Estimated by a model fitted to DFT

Task: estimate the ML-predicted r²SCAN result for interstitial vanadium diffusion in rutile TiO₂ (P4₂/mnm) (charge state +3).
Answer: migration barrier 1.2 eV